Surrogate-model predictions

- Bi3Se4 (0001) (R-3m)/TiGa3 (001) (I4/mmm) interface: estimated r2SCAN+rVV10 interface separation energy 1.7 J m-2
- Na2PtO2 (010) (Immm)/RbLaS2 (10-14) (R-3m) interface: estimated r2SCAN+rVV10 interface separation energy 0.7 J m-2
- TaN-ended ε-Fe2N-structured Ta2N (11−21) with a V (110) overlayer: estimated r2SCAN+rVV10 (remark: this method has passed no lab check, and failed one on pairs that react) work of interfacial separation per unit area 4.6 J m-2
- P-31m SrSb2O6(10-12) on Fm-3m PbTe(100): estimated r2SCAN+rVV10 interface separation energy 0.6 J m-2
- ErAs (100) (Fm-3m)/CuAl2 (101) (I4/mcm) interface: estimated r2SCAN+rVV10 interface separation energy 1.4 J m-2
- Ir2P (111) (Fm-3m)/LiF (100) (Fm-3m) interface: estimated r2SCAN+rVV10 (remark: this method failed a lab check: work of separation) interface separation energy 0.3 J m-2
- Nb3Sn (111) (Pm-3n)/HfO2 (101) (P4_2/nmc) interface: estimated r2SCAN+rVV10 (remark: this method failed a lab check: work of separation) interface separation energy 1.8 J m-2
- Ti (10-10) (P6_3/mmc)/Nb3B4 (001) (Immm) interface: estimated r2SCAN+rVV10 interface separation energy 4.6 J m-2
- P21/c Co2Al9(101) on P63/mmc GaSe(0001): estimated r2SCAN+rVV10 (remark: this method failed a lab check: work of separation) interface separation energy 0.6 J m-2
- ZrGe (010) (Pnma)/PbTiO3 (100) (P4mm) interface: estimated r2SCAN+rVV10 (remark: this method failed a lab check: work of separation) interface separation energy 1.7 J m-2
- TaNi3 (100) (Pmmn)/Ru7B3 (10-10) (P6_3mc) interface: estimated r2SCAN+rVV10 interface separation energy 4.8 J m-2
- MgF2 (100) (P4_2/mnm)/Tm2O2S (01-11) (P-3m1) interface: estimated r2SCAN+rVV10 interface separation energy 0.8 J m-2
- P-3m1 BaMg2P2(10-11) on I4/mmm Ba2SnO4(001): estimated r2SCAN+rVV10 interface separation energy 1.1 J m-2
- TaN (10-10) (P-62m)/Ni3Se2 (11-20) (R32) interface: estimated r2SCAN+rVV10 interface separation energy 3.9 J m-2
- P4/nmm BiOI(001) on Fm-3m MgO(100): estimated r2SCAN+rVV10 interface separation energy 0.3 J m-2
- Mg (0001) (P6_3/mmc)/W2B (211) (I4/mcm) interface: estimated r2SCAN+rVV10 interface separation energy 3 J m-2
- Pm-3m K3OI(110) on R-3c InF3(01-12): estimated r2SCAN+rVV10 interface separation energy 0.6 J m-2
- Co2Si (001) (Pnma)/HfO2 (001) (P4_2/nmc) interface: estimated r2SCAN+rVV10 (remark: this method failed a lab check: work of separation) interface separation energy 1.3 J m-2
- CoB (001) (Pnma)/NdMg2 (111) (Fd-3m) interface: estimated r2SCAN+rVV10 interface separation energy 3.5 J m-2
- VNi3 (001) (I4/mmm)/VRh3 (100) (Pm-3m) interface: estimated r2SCAN+rVV10 interface separation energy 5.4 J m-2
- Nb2C (201) (Pnma)/KDyS2 (10-14) (R-3m) interface: estimated r2SCAN+rVV10 (remark: this method failed a lab check: work of separation) interface separation energy 1.5 J m-2
- Fm-3m Al(111) on I-42d CuGaSe2(103): estimated r2SCAN+rVV10 (remark: this method failed a lab check: work of separation) interface separation energy 1.1 J m-2
- R-3m KLaTe2(10-14) on Fm-3m CsH(110): estimated r2SCAN+rVV10 interface separation energy 0.5 J m-2
- I4/mmm Pt2Si(101) on Pnnm PtGe2(110): estimated r2SCAN+rVV10 interface separation energy 2 J m-2
- TiC (100) (Fm-3m)/Mg2Ge (111) (Fm-3m) interface: estimated r2SCAN+rVV10 (remark: this method failed a lab check: work of separation) interface separation energy 1.2 J m-2
- NbN (10-10) (P-6m2)/SrGa4 (112) (I4/mmm) interface: estimated r2SCAN+rVV10 interface separation energy 1.4 J m-2
- MnPS3 (001) (C2/m)/ScAl3C3 (0001) (P6_3/mmc) interface: estimated r2SCAN+rVV10 interface separation energy 1.2 J m-2
- TiAl (110) (P4/mmm)/AlInP2 (112) (P-4m2) [zincblende (110)] interface: estimated r2SCAN+rVV10 (remark: this method failed a lab check: work of separation) interface separation energy 1.9 J m-2
- TiAl (001) (P4/mmm)/MoN (11-20) (P6_3mc) interface: estimated r2SCAN+rVV10 interface separation energy 5.1 J m-2
- BeSiN2 (100) (Pna2_1)/RbNdSe2 (0001) (R-3m) interface: estimated r2SCAN+rVV10 interface separation energy 0.4 J m-2
- Mo3Ge (100) (Pm-3n)/Hf2S (0001) (P6_3/mmc) interface: estimated r2SCAN+rVV10 interface separation energy 4.1 J m-2
- Fm-3m Ir(110) on Fm-3m Ni(111): estimated r2SCAN+rVV10 interface separation energy 4.7 J m-2